Estimates, from a fitted model

Columns: ML-estimated compression modulus [GPa]; ML-estimated total thermal conductivity [W/m·K]; ML-estimated hardness [GPa]; ML-estimated ΔH_f [eV/atom]
MnAg2B = 112 22.8 3.77 0.01
LaBi0.94As0.06 = 57 2.10 2.11 -1.20
LaBH6 = 45.8 3.24 3.30 -0.40
Fe2CeO4 = 132 3.81 6.5 -2.43
Br50N2 = 9.1 0.78 0.437 0.05
GaSeH = 21.3 3.70 1.75 -0.37
Sm3Si2IO8 = 110 2.03 6.7 -3.40
W3Nd5Cl3O15 = 105 2.00 5.2 -3.05
HfSmCoTi = 81 5.9 3.99 -0.19
YRh4Si12 = 157 7.8 10.8 -0.51
Mg17Eu2 = 33.9 20.4 1.66 -0.08
zinc hydride = 23.2 5.01 1.77 0.04
Sr2NiSeO6 = 133 2.51 7.0 -2.12
Ta2NdS4 = 105 3.33 5.1 -1.59
Ga13N2 = 68 7.5 3.70 -0.07
I-42d ZnAlSb2 = 55 10.9 3.63 -0.21
V2LiO6 = 48.6 3.25 4.31 -2.32
KSb3 = 15.8 1.22 1.25 -0.23
P-3m1 Bi2NbMg2 = 51 2.01 1.90 -0.23
Ru2N = 307 22.2 9.8 0.14
rubidium hexabromoplatinate = 13.9 0.65 0.85 -1.19
K7AsAg2O6 = 30.4 0.91 1.67 -1.40
GeBi4O7 = 76 1.22 4.45 -1.36
V2PbGe2O8 = 94 2.72 6.7 -2.09